Learned estimates of DFT results for possibly hypothetical materials (not first-principles results):

With ML-r2SCAN+rVV10, we obtain for glassy GaTeS (atomic ratio Ga:Te:S = 29:32:39) (remark: a learned potential made the glass) a formation energy of -0.40 eV/atom. With ML-DFT (r2SCAN), we obtain for AlN (10-10) with a ScIr overlayer an interface energy of 1.83 J/m². With ML-DFT (r2SCAN), we obtain for Fe5Hf6Ni(01-1) (No. 1) a surface energy of 2.16 J/m2. Calculations on Al2SSe2 (No. 109) with ML-DFT (r2SCAN) yield a static dielectric constant of 6.51. Calculations on AsBiSe3(110) (No. 33) with ML-DFT (r2SCAN) yield an ionization energy of 5.47 eV. With ML-DFT (r2SCAN), we obtain for B8Fe11Ge3Mo6 (No. 3) a phonon-limited resistivity at 300 K of 92 μΩ cm. Calculations on non-crystalline CoZrBi (atomic ratio Co:Zr:Bi = 83:13:4) with ML-DFT (r2SCAN) (remark: a learned potential made the glass; the modulus is about 15% above a fully relaxed glass's) yield a Young's modulus of 131 GPa. With ML-hybrid DFT (HSE06), we obtain for Sn on the Ge site in Ca5GeP2 (No. 5) (remark: further charges may be stable) a transition level above valence band (+1/0) of 0.06 eV. With ML-r2SCAN+rVV10, we obtain for RbSc4As2Te3 (P-6m2) a formation energy of -1.50 eV/atom. With ML-DFT (r2SCAN), we obtain for Nb24TiB7N32 (P1) a bulk modulus of 319 GPa. Calculations on Al3Ga2La2 (No. 12) with ML-DFT (r2SCAN) yield an estimated band gap of 0.00 eV. With ML-r2SCAN+rVV10 with HSE06 band edges, we obtain for Bi (0001)/baddeleyite-structured ZrO2 (−111) an electron barrier of 1.51 eV. Calculations on Si on the Al site in Al3O6Sm (No. 148) with ML-r2SCAN with HSE06 band edges (remark: further charges may be stable; 4f levels left out) yield a transition level above valence band (+1/0) of 5.99 eV. Calculations on BaCdO8S2 (No. 12) (evaluated at temperature T = 300 K) with ML-r2SCAN+U yield an isotopically pure lattice thermal conductivity of 0.99 W/(m K). Calculations on the rhombohedral MgAl2Se4 (0001)/monoclinic ScAl3N4 (010) [wurtzite (11-20)] heterointerface with ML-r2SCAN+rVV10 with HSE06 band edges yield a valence offset (film less substrate) of 0.55 eV. Calculations on Te on Ga's site in GaSb3Te6 (Cm) with ML-r2SCAN+rVV10 with HSE06 band edges (remark: further charges may be stable) yield a transition level above valence band (+1/0) of 0.33 eV. With ML-DFT (r2SCAN), we obtain for Ir2NiPt (No. 99) a plasma frequency of 6.11 eV. Calculations on NbPtTc (No. 69) with ML-DFT (r2SCAN) yield a plasma frequency of 5.25 eV. Calculations on the dilute limit of Cu doping in Al (No. 194) with ML-DFT (r2SCAN) yield a heat of solution from its element of -0.01 eV. With ML-r2SCAN+rVV10, we obtain for single-layer PbI2/Au (100) a unrelaxed work of separation of 0.44 J/m². With ML-HSE06+SOC, we obtain for the junction between InGaAs (In fraction 0.0625) and InAlAs (In fraction 0.0625) grown on Ge(110) (remark: this method failed a lab check) a hole barrier from the first layer into the second of 0.54 eV. Calculations on bilayer Ta2Te with ML-r2SCAN+rVV10 (remark: this method failed a lab check) yield a work of separation of 0.524 J/m². Calculations on C12H16GaNO5W (P-1) with ML-r2SCAN+rVV10 and HSE06 yield an electronic permittivity of 2.88. With ML-DFT-PBEsol, we obtain for Fe15Ni (No. 221) a phonon-limited resistivity at 300 K of 10.0 μΩ cm.